Rough figures, taken from calculations and perturbed at random

## InGaZnO4 (P2/m), N_O-V_Zn complex, an ordered alloy
approximate HSE06 results
remark: the host may rearrange around N_O–v_Zn(+1); N_O–v_Zn can rearrange into a lower defect
+1/-2 transition level relative to the CBM (downward): 1.02 eV

## 4H-SiC, O_C-F_i complex
approximate HSE06 results
remark: at or just beyond a band edge in HSE06
0/-1 level below the conduction band minimum: 0.04 eV